Estimated by a model fitted to DFT

compound, symmetry, system, theory, remark, result
m-ZrO2, -, complex of the F interstitial and the Co interstitial (F_i–Co_i), ML-estimated hybrid DFT (HSE06), -, "binding energy Eb (Co_i (q = +1) + F_i (q = -1) → (Co_i-F_i) (q = 0), positive if bound) 0.5 eV"
InGaZnO4, P2/m, "Sc on In's site next to Ta on In's site, an ordered alloy", ML-predicted hybrid DFT (HSE06), -, "binding energy Eb (EF at midgap, positive if bound) 0.16 eV"
cubic BAs, F-43m, C on As's site next to Sc on B's site, ML-hybrid DFT (HSE06), shallow levels aren't counted, (0/-1) defect level above the top of the valence band 0.18 eV
zircon-type HfSiO4, -, complex of W at the Hf position and Sc at the Si position (W_Hf–Sc_Si), surrogate hybrid DFT (HSE06), -, "binding energy Eb (neutral defects, positive if bound) 3.61 eV"
aluminum nitride (AlN), -, complex of Nb at the Al position and As at the N position (Nb_Al–As_N), surrogate hybrid DFT (HSE06), -, "binding energy Eb (EF at midgap, positive if bound) 0.57 eV"
cubic diamond (C), -, complex of substitutional Fe and substitutional Cr (Fe_C–Cr_C), estimated hybrid DFT (HSE06), -, "binding energy Eb (EF at the VBM, positive if bound) 0.65 eV"
zinc-blende SiGe, -, "complex of a Si vacancy and O at the Si position (V_Si–O_Si), alloy in an ordered configuration", estimated hybrid DFT (HSE06), shallow levels aren't counted, (-1/-2) defect level above the top of the valence band 0.96 eV
m-HfO2, -, complex of the N interstitial and Ca at the Hf position (N_i–Ca_Hf), ML-predicted hybrid DFT (HSE06), shallow levels aren't counted, (+3/+1) defect level above the top of the valence band 0.55 eV
α-quartz SiO2, P3221, Sr on Si's site next to Zr on Si's site, ML-predicted hybrid DFT (HSE06), -, "binding energy Eb (EF at the CBM, positive if bound) -0.18 eV"
bixbyite In2O3, -, complex of P at the O position and Fe at the In position (P_O–Fe_In), ML-estimated hybrid DFT (HSE06), -, "binding energy Eb (Fe_In (q = 0) + P_O (q = 0) → (Fe_In-P_O) (q = 0), positive if bound) 1.1 eV"
SnO₂, P4₂/mnm, "diffusion of Sn-site Re via Sn vacancies, rutile, charge state -4", surrogate hybrid DFT (HSE06), -, migration barrier 3.51 eV
β-Si3N4, -, complex of the Mn interstitial and P at the Si position (Mn_i–P_Si), ML-hybrid DFT (HSE06), -, "binding energy Eb (EF at the VBM, positive if bound) -1.52 eV"
hafnium zirconium oxide (HfZrO4), "Pc, No. 7", "complex of Ta at the Zr position and N at the O position (Ta_Zr–N_O), alloy in an ordered configuration", estimated hybrid DFT (HSE06), -, "binding energy Eb (N_O (q = +5) + Ta_Zr (q = +1) → (N_O-Ta_Zr) (q = +6), positive if bound) -0.5 eV"
gallium phosphide (GaP), -, complex of Zr at the Ga position and W at the Ga position (Zr_Ga–W_Ga), estimated hybrid DFT (HSE06), -, "binding energy Eb (W_Ga (q = -1) + Zr_Ga (q = 0) → (W_Ga-Zr_Ga) (q = -1), positive if bound) 0.5 eV"
2H-WSe2, -, complex of the Mn interstitial and Zr at the W position (Mn_i–Zr_W), ML-hybrid DFT (HSE06), -, "binding energy Eb (neutral defects, positive if bound) 3.28 eV"
calcium fluoride (CaF2), "Fm-3m, No. 225", complex of C at the F position and Be at the Ca position (C_F–Be_Ca), ML-hybrid DFT (HSE06), -, "binding energy Eb (Be_Ca (q = 0) + C_F (q = +5) → (Be_Ca-C_F) (q = +5), positive if bound) 2.4 eV"